crystal; space group; system; functional; workfunction [eV]
Sc3OS(001) surface; Cmcm; -; ML-r2SCAN+rVV10; 3.29
Ta3P; Pnma; (100) surface; ML-DFT-r2SCAN; 3.99
Ti2V2N3(100) surface; C2/m; -; ML-DFT-r2SCAN; 4.85
SrFeO; P2/c; (10-1) surface; ML-r2SCAN+rVV10; 2.48
Mn2Pd9Cu(110) surface; P4/mmm; -; ML-DFT-r2SCAN; 4.69
WMnB2(111) surface; Cmcm; -; ML-DFT-r2SCAN; 4.73
Mg4AlFeN(110) surface; Im-3m; -; ML-DFT-r2SCAN; 3.42
Ca4TaAl4Ru2; R-3; (01-12) surface; ML-DFT-PBEsol; 3.00
La8Ge5Se(100) surface; I-4; -; ML-DFT-r2SCAN; 2.71
BaY(BO3)2(10-10) surface; R-3; -; ML-DFT-r2SCAN; 6.11
TaNbTe4(010) surface; P1; -; ML-DFT-r2SCAN; 4.89
Tb4Cr3Ni24As21(110) surface; I4mm; -; ML-r2SCAN+rVV10; 4.43